Rough figures, taken from calculations and perturbed at random

Task: estimate the approximate HSE result for N_O-F_O in rhombohedral perovskite LaAlO3.
Answer: binding energy (F_O (q = +1) + N_O (q = -1) -> (F_O-N_O) (q = 0), positive means attraction) 0.07 eV

Task: estimate the approximate HSE result for Y_Al-Si_Al in AlN.
Answer: binding energy (neutral pair from neutral constituents, positive means attraction) 0.8 eV

Task: estimate the approximate HSE result for O_i-Nb_Hf in monoclinic HfO2.
Answer: binding energy (neutral pair from neutral constituents, positive means attraction) 1.07 eV

Q: What does approximate HSE give for O_i-Pt_Si in Si?
A: The binding energy (Pt_Si (q = -1) + O_i (q = 0) -> (Pt_Si-O_i) (q = -1), positive means attraction) is 0.37 eV.

Q: What does approximate HSE give for H_i-S_O in α-quartz SiO2 (P3_221)?
A: The binding energy (EF at the CBM, positive means attraction) is 0.65 eV.

Q: What does approximate HSE give for Cd_Ga-B_Ga in GaN?
A: The binding energy (neutral pair from neutral constituents, positive means attraction) is 0.5 eV.